## La4Cu15Ir6 [R-3m]
ML-r2SCAN meta-GGA results
longitudinal elastic wave velocity (vl): 4.3 km s⁻¹

## MgAlB₄ [Cmmm]
ML-r2SCAN meta-GGA results
longitudinal elastic wave velocity (vl): 10.5 km s⁻¹

## TaPd₃H [I4mm]
ML-r2SCAN meta-GGA results
longitudinal elastic wave velocity (vl): 4.8 km s⁻¹

## PdHf₂Te₂ [I4/mmm]
ML-r2SCAN meta-GGA results
longitudinal elastic wave velocity (vl): 3.1 km s⁻¹